Values estimated by a neural network for known or invented materials

1. amorphous Ga0.13Ge0.09Sb0.29Se0.49: an ML model of a learned potential density 5.17 g/cm3